Estimates for ideal, clean interfaces

Formula; Functional; Remark; Separation work [J/m²]
NbRh₃(100) [Pm-3m] on a TiIr₃(100) [Pm-3m] substrate; ML-r2SCAN+rVV10; -; 7.4
ruthenium aluminide (100) [Pm-3m] on a BaAu₂O₄(110) [I4₁/a] substrate; ML-r2SCAN+rVV10; this method failed a lab check: work of separation; 3.5
Pm-3m HfIr3(100) on Fm-3m Pt(110); ML-r2SCAN+rVV10; -; 5.5
Fm-3m Ir2P(110) on P63/mmc Ru(10-11); ML-r2SCAN+rVV10; -; 4.7